## ML Bi₂Te₃/1T-TaS₂ interface
ML-r2SCAN+rVV10 results
unrelaxed work of separation: 0.28 J/m²

## monolayer BiOCl on ZrTe2
ML-r2SCAN+rVV10 results
unrelaxed work of separation: 0.21 J/m²

## ML SnSe₂/CoSi₂(111) interface
ML-r2SCAN+rVV10 results
unrelaxed work of separation: 1.18 J/m²

## monolayer ZrSe2 on Ir(110)
ML-r2SCAN+rVV10 results
unrelaxed work of separation: 1.85 J/m²

## ML α-In₂Se₃ (octahedral In down)/Ru(0001) interface
ML-r2SCAN+rVV10 results
unrelaxed work of separation: 2.13 J/m²

## ML GaTe/Co(10-10) interface
ML-r2SCAN+rVV10 results
unrelaxed work of separation: 1.02 J/m²

## ML PdS₂/Mg(10-10) interface
ML-r2SCAN+rVV10 results
unrelaxed work of separation: 1.87 J/m²

## monolayer SnO on Y(10-10)
ML-r2SCAN+rVV10 results
unrelaxed work of separation: 1.69 J/m²

## monolayer Bi2Se3 on Td-WTe2
ML-r2SCAN+rVV10 results
unrelaxed work of separation: 0.25 J/m²

## monolayer Bi2Te3 on Os(0001)
ML-r2SCAN+rVV10 results
unrelaxed work of separation: 1.92 J/m²

## ML MoTe₂/ZrTe₂ interface
ML-r2SCAN+rVV10 results
unrelaxed work of separation: 0.27 J/m²

## monolayer WSi2N4 on Ag(100)
ML-r2SCAN+rVV10 results
unrelaxed work of separation: 0.43 J/m²

## ML MoS₂/RhTe₂ interface
ML-r2SCAN+rVV10 results
unrelaxed work of separation: 0.31 J/m²

## ML BiOCl/TiSe₂ interface
ML-r2SCAN+rVV10 results
unrelaxed work of separation: 0.22 J/m²

## ML GaS/ZrTe₂ interface
ML-r2SCAN+rVV10 results
unrelaxed work of separation: 0.23 J/m²

## ML h-BN/Ag(111) interface
ML-r2SCAN+rVV10 results
unrelaxed work of separation: 0.41 J/m²

## ML HfS₂/Ir(100) interface
ML-r2SCAN+rVV10 results
unrelaxed work of separation: 2.03 J/m²

## ML WSe₂/NbN(100) interface
ML-r2SCAN+rVV10 results
unrelaxed work of separation: 0.89 J/m²

## ML SnS/NbSe₂ interface
ML-r2SCAN+rVV10 results
unrelaxed work of separation: 0.40 J/m²

## ML BiOBr/Ir(111) interface
ML-r2SCAN+rVV10 results
unrelaxed work of separation: 0.44 J/m²

## ML Bi₂Te₃/Td-MoTe₂ interface
ML-r2SCAN+rVV10 results
unrelaxed work of separation: 0.25 J/m²

## ML h-BN/Bi(01-12) interface
ML-r2SCAN+rVV10 results
unrelaxed work of separation: 0.27 J/m²

## ML SnS/ZrTe₂ interface
ML-r2SCAN+rVV10 results
unrelaxed work of separation: 0.31 J/m²

## ML PtTe₂/Td-WTe₂ interface
ML-r2SCAN+rVV10 results
unrelaxed work of separation: 0.27 J/m²

## ML SnS/Cu(110) interface
ML-r2SCAN+rVV10 results
unrelaxed work of separation: 1.42 J/m²

## ML MoTe₂/Sn(100) interface
ML-r2SCAN+rVV10 results
unrelaxed work of separation: 0.42 J/m²

## ML BiOI/Tl(10-10) interface
ML-r2SCAN+rVV10 results
unrelaxed work of separation: 0.32 J/m²

## ML GeS/Cd(10-10) interface
ML-r2SCAN+rVV10 results
unrelaxed work of separation: 0.50 J/m²

## ML BiOI/ZrTe₂ interface
ML-r2SCAN+rVV10 results
unrelaxed work of separation: 0.22 J/m²

## ML phosphorene/TiSe₂ interface
ML-r2SCAN+rVV10 results
unrelaxed work of separation: 0.29 J/m²

## monolayer ZrNCl on ZrC(100)
ML-r2SCAN+rVV10 results
unrelaxed work of separation: 0.52 J/m²

## ML Sb₂Te₃/Pt₃Sn(111) interface
ML-r2SCAN+rVV10 results
unrelaxed work of separation: 1.30 J/m²